| compound | space group | case | functional | remark | result |
|---|---|---|---|---|---|
| Rh₃CuMg₂ | #156 | - | ML-r2SCAN | - | plasma frequency 5.14 eV |
| Rb2HPO4·2H2O | P21/c | - | ML-r2SCAN | - | estimated band gap 5.54 eV |
| Sn₁₅Ge₃₅Se₅₀ glass | - | - | ML-r2SCAN | a learned potential made the glass | static dielectric constant 26.9 |
| Nb2CuPd5B2 | P4/mbm | - | ML-r2SCAN | - | energy of formation -0.33 eV per atom |
| MgIn3AsTe4 | R3m | - | ML-r2SCAN+rVV10 | - | estimated band gap 0.89 eV |
| InAs₀.₉₃₇₅Sb₀.₀₆₂₅/In₀.₈₇₅Ga₀.₁₂₅P₀.₇₅Sb₀.₂₅ heterojunction, strained to InP (001) | - | - | ML-HSE06+SOC | this method failed a lab check | electron barrier from the first layer into the second 0.44 eV |
| Ho6ZrIn4Pd3 | P3m1 | (10-11) surface | ML-r2SCAN | - | surface energy 1.27 J/m² |
| bilayer OsS₂ in the 1T′ phase | - | - | ML-r2SCAN+rVV10 | this method failed a lab check | work of separation 0.448 J/m² |
| crystalline Ti₃Nb/amorphous HfO₂ gate stack | - | - | ML-r2SCAN | a learned potential made the glass | unrelaxed work of separation 4.26 J/m² |
| SrTe3S6 | Cmc21 | - | ML-r2SCAN+rVV10 and HSE06 | - | static permittivity 32.2 |
| AuSbS4 | P-1 | (010) surface, from the bulk band edges | ML-r2SCAN+rVV10 | - | ionization potential 5.71 eV |
| LiN₃H₈ | #20 | - | ML-r2SCAN+rVV10 | - | hole mass 5.7 m_e |
| InP/Al₀.₅₆₂₅Ga₀.₄₃₇₅As₀.₃₇₅Sb₀.₆₂₅ heterojunction, strained to InP (001) | - | - | ML-HSE06+SOC | this method failed a lab check | hole barrier from the first layer into the second -0.75 eV |
| Sc₂BaTe₄ | #10 | - | ML-r2SCAN | - | bulk modulus 34.2 GPa |
| AuPt₂Sr₂ | #64 | - | ML-r2SCAN | - | energy of formation -0.86 eV per atom |
| Rh₃Se₂ | #166 | - | ML-PBEsol | - | resistivity at 300 K 20.4 μΩ cm |
| EuYbNa₂P₄O₁₄ | #14 | - | ML-r2SCAN+U | - | energy of formation -2.83 eV per atom |
| Al₃Hf/amorphous HfSiO₄ gate stack, with 4.5 O/nm² at the interface | - | - | ML-r2SCAN | a learned potential made the glass; this method failed a lab check | effective work function 3.86 eV |
| 50.4Al₂O₃·23.5Y₂O₃·15.7SiO₂·10.4ZrO₂ glass | - | - | ML-r2SCAN+rVV10 | a learned potential made the glass | density 3.85 g/cm³ |
| Si4H16B2N2 | P-1 | - | ML-r2SCAN+rVV10 | - | mean electron mass 1.06 electron masses |
| PdIrMgY | #216 | - | ML-r2SCAN | - | plasma frequency 4.40 eV |
| YHfZn4 | P4/mmm | - | ML-r2SCAN | - | bulk modulus 92 GPa |
| amorphous Ti₀.₉B₀.₁O₀.₇₈N₀.₇₈/4H-SiC heterojunction | - | - | ML-r2SCAN with hybrid band edges | a learned potential made the glass; this method failed a lab check | electron barrier -0.79 eV |
| Mo dissolved in Ni at 850 K | - | - | ML-r2SCAN | - | free energy of segregation to grain boundaries -0.28 eV |